Learned estimates of DFT results

1. β-AlIn0.25Ga0.75O3/β-Al1.5In0.25Ga0.25O3 on β-Al1.25Ga0.75O3(010): an ML model of a dielectric-dependent hybrid + SOC (remark: this method failed a lab check) electron barrier from the first layer into the second 0.4 eV
2. BiAl0.75Sc0.25O3–NaTa0.5Sb0.5O3 heterointerface grown on SrTiO3(001): an ML model of a dielectric-dependent hybrid + SOC (remark: this method failed a lab check) electron barrier from the first layer into the second 1.0 eV
3. β-Al0.75In0.25GaO3–β-In0.5Ga1.5O3 heterointerface grown on β-Al1.25Ga0.75O3(010): an ML model of a dielectric-dependent hybrid + SOC (remark: this method failed a lab check) electron barrier from the first layer into the second -1.1 eV
4. BiGaO3–BaZrO3 heterointerface grown on AgNbO3(001): an ML model of a dielectric-dependent hybrid + SOC (remark: this method failed a lab check) electron barrier from the first layer into the second 0.9 eV
5. AgNbO3–CaZr0.75Ti0.25O3 heterointerface grown on BiScO3(001): an ML model of a dielectric-dependent hybrid + SOC (remark: this method failed a lab check) electron barrier from the first layer into the second 1.5 eV
6. β-Al0.25In0.25Ga1.5O3–β-Al0.75Ga1.25O3 heterointerface grown on β-Al0.5Ga1.5O3(010): an ML model of a dielectric-dependent hybrid + SOC (remark: this method failed a lab check) electron barrier from the first layer into the second 0.8 eV
7. β-Ga2O3–β-Al0.75In0.5Ga0.75O3 heterointerface grown on β-Al1.25In0.25Ga0.5O3(010): an ML model of a dielectric-dependent hybrid + SOC (remark: this method failed a lab check) electron barrier from the first layer into the second -0.1 eV
8. β-Ga1.5In0.5O3–β-Al1.25Ga0.75O3 heterointerface grown on β-Al1.5In0.5O3(001): an ML model of a dielectric-dependent hybrid + SOC (remark: this method failed a lab check) electron barrier from the first layer into the second 1.4 eV
9. β-Al1.25Ga0.75O3/β-Ga2O3 on β-Al1.5Ga0.5O3(010): an ML model of a dielectric-dependent hybrid + SOC (remark: this method failed a lab check) electron barrier from the first layer into the second -1.4 eV
10. BaSnO3–LaScO3 heterointerface grown on SrTiO3(001): an ML model of a dielectric-dependent hybrid + SOC (remark: this method failed a lab check) electron barrier from the first layer into the second 3.2 eV
11. K0.5Ag0.5Nb0.75Sb0.25O3–Ba0.5Pb0.5TiO3 heterointerface grown on K0.5Ag0.5Nb0.75Sb0.25O3(001): an ML model of a dielectric-dependent hybrid + SOC (remark: this method failed a lab check) electron barrier from the first layer into the second 0.4 eV
12. β-Al1.5In0.5O3–β-Ga2O3 heterointerface grown on β-Sc2O3(001): an ML model of a dielectric-dependent hybrid + SOC (remark: this method failed a lab check) electron barrier from the first layer into the second -0.8 eV
13. Y0.5Bi0.5ScO3/SrSn0.5Ti0.5O3 on SrGeO3(001): an ML model of a dielectric-dependent hybrid + SOC (remark: this method failed a lab check) electron barrier from the first layer into the second -0.2 eV
14. BaHf0.25Ti0.75O3–La0.5Bi0.5ScO3 heterointerface grown on PbZr0.5Hf0.5O3(001): an ML model of a dielectric-dependent hybrid + SOC (remark: this method failed a lab check) electron barrier from the first layer into the second 1.1 eV
15. PbTiO3–YLuO3 heterointerface grown on SrTiO3(001): an ML model of a dielectric-dependent hybrid + SOC (remark: this method failed a lab check) electron barrier from the first layer into the second 3.5 eV
16. BaHf0.5Ge0.5O3–SrZrO3 heterointerface grown on Ba0.5Pb0.5Sn0.5Ti0.5O3(001): an ML model of a dielectric-dependent hybrid + SOC (remark: this method failed a lab check) electron barrier from the first layer into the second -0.6 eV